Surrogate-model predictions

Q: What does ML-predicted r2SCAN+rVV10 give for cubic Laves phase MgCu2(100) on an orthorhombic TiSi(210) substrate?
A: The work of separation per unit area is 2.67 J m⁻².

Q: What does ML-predicted r2SCAN+rVV10 give for tetragonal AgTcO4(112) on a cubic Lu2Ti2O7(100) substrate?
A: The work of separation per unit area is 0.8 J m⁻².

Task: estimate the ML-predicted r2SCAN+rVV10 result for tetragonal Pd4Se(100) on a Nowotny–Juza LiZnN(100) substrate (remark: this method failed a lab check: work of separation).
Answer: work of separation per unit area 2.39 J m⁻²

Task: estimate the ML-predicted r2SCAN+rVV10 result for orthorhombic Zr3AlN(001) on a monoclinic B4C(010) substrate (remark: this method failed a lab check: work of separation).
Answer: work of separation per unit area 4.19 J m⁻²

Task: estimate the ML-predicted r2SCAN+rVV10 result for face-centered cubic Au(110) on a tetragonal TiSb2(110) substrate.
Answer: work of separation per unit area 2.21 J m⁻²

Task: estimate the ML-predicted r2SCAN+rVV10 result for CrSi2-type TaGe2(10-11) on a tetragonal CuAl2(110) substrate.
Answer: work of separation per unit area 2.49 J m⁻²

Q: What does ML-predicted r2SCAN+rVV10 give for Pt3Sn(111) deposited on TiB(210) (FeB type) (remark: this method has passed no lab check, and failed one on pairs that react)?
A: The interface separation energy is 3.99 J m⁻².

Q: What does ML-predicted r2SCAN+rVV10 give for orthorhombic Ir2Si(001) on a 413 MAX phase AlTi4N3(0001) substrate?
A: The work of separation per unit area is 5.55 J m⁻².